Estimates, from a fitted model

For each compound: ML-estimated bandgap [eV]; ML-estimated formation enthalpy [eV/atom]
Ba$_3$Al$_2$P$_4$ | 1.8 -1.16
Ca0.8Zn0.2Te | 2.3 -1.53
Hf$_{0.05}$Zr$_{0.95}$P$_2$Se$_6$ | 1.7 -0.61
Rb$_2$As$_{2.97}$P$_{0.03}$ | 1.0 -0.46
InAgOS | 1.8 -0.89
EuBe2P1.4As0.6 | 1.0 -0.88
SrHgGeS$_4$ | 3.0 -0.99
CuC0.952S0.952N0.9Br0.1 | 3.8 0.14
Li$_2$S$_2$O$_5$ | 4.4 -1.77
Ba3AlSe4F | 3.2 -2.34
KBeNbMoO7 | 3.4 -2.51
Rb$_3$MgSb$_{13}$Se$_{15}$S$_7$ | 1.4 -0.47
Al1.5Ga0.5Cl3 | 3.8 -1.39
K3O13TaW3 | 3.5 -2.46
BiNbN2O | 1.3 -0.95
orthorhombic Ba$_{0.9}$Ca$_{0.1}$SbF$_5$ (Pbcm, No. 57) | 5.8 -3.20